compound, method, remark, result
I-42d SiO2(001) on R-3m B(10-11), ML-r2SCAN+rVV10 with HSE06 band edges, -, Ev(film) - Ev(substrate) -4.65 eV
diamond(001) covered by ErBi, ML-r2SCAN with HSE06 band edges, this method failed a lab check; 4f levels left out, n-type SBH 4.37 eV
interface of KTaO3 with KTaO3 (substrate: Sr0.5Pb0.5HfO3(001)), an ML model of a dielectric-dependent hybrid+SOC, this method failed a lab check, Ev(first layer) - Ev(second layer) 0.02 eV
melt-quenched amorphous Ti0.69Nb0.31O2.16, ML-r2SCAN with HSE06's shift, a learned potential made the glass; this method failed a lab check, predicted Tauc optical gap 4.04 eV